Q: What does ML-r2SCANh give for MgTiRhGa (F-43m)?
A: The estimated Eg (with SOC) is 1.36 eV.

Q: What does ML-HSE06 give for H2 S1 Zr1 (Fd3̄m, no. 227)?
A: The estimated Eg (with SOC) is 0.74 eV.

Q: What does ML-r2SCAN give for Ag2 Cu6 Ti1 (Fmmm, no. 69)?
A: The estimated Eg (with SOC) is 0.00 eV.

Task: estimate the ML-r2SCAN result for Ag1 Cr1 Ge1 S4 (P2₁, no. 4) (T = 300 K).
Answer: 90% quantile of the κL-weighted phonon frequency distribution 181 cm⁻¹

Q: What does ML-r2SCAN give for Hf4Se7S (P4/nmm)?
A: The mean imaginary dielectric constant ε₂ due to interband transitions at wavelengths of 800 to 2500 nm is 2.5.

Task: estimate the ML-r2SCAN result for Al6 C1 Ga1 (P1̄, no. 2) (remark: probably metallic, and in good metals electrons carry most of the heat).
Answer: minimum lattice thermal conductivity 1.31 W/m·K

Q: What does ML-r2SCAN give for Ag11 Al1 Sc1 (C2/m, no. 12)?
A: The product of bulk resistivity and mean free path (ρ0λ) along the optimal axis is 13.1 ×10⁻¹⁶ Ω m².

Task: estimate the ML-r2SCAN result for Fr1 Ir1 O6 Te1 (Imma, no. 74) (T = 300 K).
Answer: lattice thermal conductivity at a grain size of 100 nm 4.27 W/m·K

Q: What does ML-r2SCAN give for Be1 Ca8 Ru3 Si8 (Pnnm, no. 58)?
A: The solar energy absorption of an opaque layer is 53.5 %.

Task: estimate the ML-r2SCAN+rVV10 result for SnLaAgSe2S (P21/c).
Answer: c-axis electron effective mass 1.07 m_e

Q: What does ML-r2SCAN give for Al6 Cu5 Ir1 (Cmmm, no. 65)?
A: The mean imaginary dielectric constant ε₂ due to interband transitions at wavelengths of 800 to 2500 nm is 40.5.

Q: What does ML-r2SCAN + spin-orbit coupling give for Bi1 Cl1 Cr1 O8 Si2 (C2/m, no. 12)?
A: The spin-splitting coefficient αVB is 0.0000 eV Å.